Estimated by a model fitted to DFT

GaP, Cu_i carrying total charge +2, zinc-blende / ML-predicted HSE06 / kinetic barrier to long-range diffusion 0.69 eV
SiC, S_C-V_C pair in charge state +1, 4H / estimated r2SCAN / migration enthalpy 4.27 eV
Si, +1 state of vacancy-assisted Ag on Si sites (with V_Si), diamond-cubic / estimated HSE06 / activation energy for migration 1.37 eV
Ga2O3 in C2/m, Ni_i [+3], β-phase / surrogate r2SCAN / kinetic barrier to long-range diffusion 0.56 eV
wurtzite GaN, +1 state of N-site F with an adjacent N vacancy / ML-r2SCAN / migration barrier 3.93 eV
SiGe in F-43m, interstitial Zr atoms in the +2 charge state, ordered zinc-blende / surrogate HSE06 / migration barrier 1.88 eV
Si2N2O in Cmc21, +3 state of Cl_N with a neighbouring V_N, orthorhombic / ML-r2SCAN / energy barrier for diffusion (excluding formation) 4.5 eV
SiO2 in P3221, Cd migration by the interstitial mechanism, α-quartz, charge +2 / ML-estimated r2SCAN / migration enthalpy 0.15 eV
GaSb, mobile interstitial Mo carrying total charge +3, zinc-blende / ML-predicted r2SCAN / migration energy 1.38 eV
TiSi2 in Fddd, Au migration by the vacancy mechanism, C54, on Ti's site, paired with a vacancy of Ti / surrogate r2SCAN / rate-limiting migration barrier 4.33 eV
La2O3 in P-3m1, interstitial Bi atom in charge state +1, hexagonal / ML-r2SCAN / activation energy for migration 0.78 eV
ZnS in F-43m, Ti_int in the 0 charge state, zinc-blende / surrogate r2SCAN / rate-limiting migration barrier 1.16 eV
LiTaO3 in R3c, vacancy-mediated S diffusion, rhombohedral, on O's site, paired with a vacancy of O, charge +2 / ML-HSE06 / migration barrier 2.06 eV
Al2O3 in C2/m, migration of interstitial S, θ-phase, charge +2 / surrogate HSE06 / hopping barrier for long-range diffusion 0.77 eV
ZnSe in F-43m, Fe on interstitial sites carrying total charge +3, zinc-blende / ML-HSE06 / migration barrier 0.81 eV
Sc2O3 in Ia-3, Pt_i(+2), bixbyite / ML-predicted HSE06 / migration barrier 2.1 eV
Ge in Fd-3m, Ta migration by the vacancy mechanism, diamond-cubic, on Ge's site, paired with a vacancy of Ge, charge +1 / ML-predicted r2SCAN / long-range migration barrier 1.61 eV
SnO2 in P42/mnm, rhenium migration by the vacancy mechanism, rutile, on Sn's site, paired with a vacancy of Sn, charge -2 / ML-r2SCAN / diffusion barrier 3.71 eV
SrTiO3, N on interstitial sites, q = +1, tetragonal / surrogate r2SCAN / migration barrier 1.64 eV
Nb, diffusing B interstitials, bcc / ML-estimated r2SCAN / migration enthalpy 1.07 eV
orthorhombic YF3, Ge_int^0 / ML-predicted r2SCAN / migration barrier 0.63 eV
hcp Ti, vacancy-mediated Sr_Ti (V_Ti partner) / estimated r2SCAN / migration barrier 1.08 eV
crystalline InGaZnO4, with Ga and Zn ordered in rows, interstitial Ti atoms carrying total charge +1 / surrogate r2SCAN / migration barrier 0.98 eV
Y3Al5O12 in Ia-3d, Sb on interstitial sites with charge +5, garnet / ML-estimated r2SCAN / hopping barrier for long-range diffusion 1.96 eV
diamond, Fe_i carrying total charge 0 / estimated HSE06 / long-range migration barrier 1.21 eV
ZnTe in F-43m, +1 state of interstitial P atoms, zinc-blende / surrogate HSE06 / kinetic barrier to long-range diffusion 0.59 eV
CdTe, substitutional F on the Te sublattice diffusing with a Te vacancy with charge +1, zinc-blende / surrogate r2SCAN / migration barrier 1.6 eV
quartz-type GeO2, interstitial As in charge state +1 / estimated r2SCAN / energy barrier for diffusion (excluding formation) 0.92 eV
YOF in R-3m, Sr migration by the vacancy mechanism, rhombohedral, on Y's site, paired with a vacancy of Y, charge -4 / estimated r2SCAN / rate-limiting migration barrier 2.96 eV
zircon-type HfSiO4, vanadium diffusing interstitially, +1 charge state / estimated r2SCAN meta-GGA / migration barrier 0.87 eV
GaAs in F-43m, interstitial Ta diffusion, zinc-blende, charge +2 / ML-estimated HSE06 / migration barrier 1.91 eV
HfO2, interstitial N atoms, q = -1, polar orthorhombic / estimated r2SCAN / rate-limiting migration barrier 0.91 eV